Estimates for ideal, clean interfaces

Calculations on a TaIrTe4(001)/cubic ZnS(111)B junction with ML-estimated r²SCAN+rVV10 (remark: this method failed a lab check: work of separation) yield a work of separation of 0.53 J/m².

Calculations on Ce(111) on ZrSi2(001) (C49 structure) with ML-estimated r²SCAN+rVV10 (remark: this method has passed no lab check, and failed one on pairs that react) yield a work of separation of 2.8 J/m².

Calculations on a bcc W(100)/TiIr3(110) junction with ML-estimated r²SCAN+rVV10 yield a work of separation of 5.93 J/m².

Calculations on an InP(111)A/hexagonal CdS(0001)B junction with ML-estimated r²SCAN+rVV10 yield a work of separation of 1.66 J/m².

Calculations on a MgB2(0001)/ZrW2(111) junction with ML-estimated r²SCAN+rVV10 yield a work of separation of 7.76 J/m².

Calculations on a Hf5Ge3(10-10)/MgAu(110) junction with ML-estimated r²SCAN+rVV10 yield a work of separation of 2.95 J/m².

With ML-estimated r²SCAN+rVV10, we obtain for a Sc2C(01-11)/AuZn(100) junction a work of separation of 2.68 J/m².

Calculations on a GaAs(110)/CsS(011) junction with ML-estimated r²SCAN+rVV10 yield a work of separation of 0.35 J/m².

With ML-estimated r²SCAN+rVV10, we obtain for an Ag(111)/PtGe2(010) junction a work of separation of 1.81 J/m².

Calculations on a ZrAl3(001)/Ti2C(100) junction with ML-estimated r²SCAN+rVV10 yield a work of separation of 2.68 J/m².

Calculations on an YPt3(110)/ZnGa2O4(110) junction with ML-estimated r²SCAN+rVV10 (remark: this method failed a lab check: work of separation) yield a work of separation of 2.03 J/m².

Calculations on a Fe(110)/BaAg5(10-10) junction with ML-estimated r²SCAN+rVV10 yield a work of separation of 2.41 J/m².